Machine-learning estimates, not calculations

{"formula": "L12 ScRh3 (110)/monoclinic Pb2O3 (100) junction", "xc": "surrogate r²SCAN+rVV10", "remark": "this method failed a lab check: work of separation", "work of separation [J/m^2]": 2.49}
{"formula": "pyrite-type PdSb2 (110)/cubic La (111) junction", "xc": "surrogate r²SCAN+rVV10", "work of separation [J/m^2]": 2.7}
{"formula": "hexagonal C (0001)/vacancy-ordered double perovskite Cs2ZrCl6 (111) junction", "xc": "surrogate r²SCAN+rVV10", "remark": "this method failed a lab check: work of separation", "work of separation [J/m^2]": 0.26}
{"formula": "L10 NbIr (101)/rhombohedral AlF3 (0001) junction", "xc": "surrogate r²SCAN+rVV10", "remark": "this method failed a lab check: work of separation", "work of separation [J/m^2]": 1.35}
{"formula": "fcc Pt (100)/orthorhombic BaPdS2 (110) junction", "xc": "surrogate r²SCAN+rVV10", "remark": "this method failed a lab check: work of separation", "work of separation [J/m^2]": 1.73}
{"formula": "Sn (100)/rutile-type GeO2 (101) stack", "xc": "surrogate r²SCAN+rVV10", "remark": "this method failed a lab check: a work of adhesion's change between two substrates", "work of separation [J/m^2]": 0.95}
{"formula": "hexagonal LiPd (10-10)/orthorhombic Pd3B (001) junction", "xc": "surrogate r²SCAN+rVV10", "work of separation [J/m^2]": 2.94}
{"formula": "tetragonal HfH2 (101)/MAX-phase Zr2InN (0001) junction", "xc": "surrogate r²SCAN+rVV10", "work of separation [J/m^2]": 3.49}
{"formula": "Im-3m W(110) on P-3m1 Cs2PtC2(10-10)", "xc": "surrogate r²SCAN+rVV10", "remark": "this method failed a lab check: work of separation", "work of separation [J/m^2]": 0.64}
{"formula": "Im-3m K(111) on Pm-3m AuZn(100)", "xc": "surrogate r²SCAN+rVV10", "work of separation [J/m^2]": 1.29}
{"formula": "orthorhombic MgGeN2 (010)/columbite CaNb2O6 (100) junction", "xc": "surrogate r²SCAN+rVV10", "work of separation [J/m^2]": 1.55}
{"formula": "Fm-3m ScB12(110) on Pm-3m YZn(100)", "xc": "surrogate r²SCAN+rVV10", "work of separation [J/m^2]": 4.09}